La4Gd2Y4Mg (Cmcm) was studied in ML-r2SCAN, where its lowest plasmon energy equals 11.0 eV.

Within ML-r2SCAN, Ag2 Fe1 Zr6 (No. 189) is found to have a lowest plasmon energy of 14.2 eV.

Within ML-r2SCAN, Al6 Ge1 La2 Ni1 (No. 12) is found to have a lowest plasmon energy of 13.8 eV.

Within ML-r2SCAN, Ag1 In1 Ru1 Sr2 (No. 11) is found to have a lowest plasmon energy of 9.5 eV.